ML-estimated hardness of Ta0.6Mo0.4C at 300 K: 17.8 GPa